Estimates for ideal, clean interfaces

[surrogate r2SCAN+rVV10] film of tetragonal Ba2SnO4(001) on cubic ScNiSb(100): work of separation = 1.12 J/m²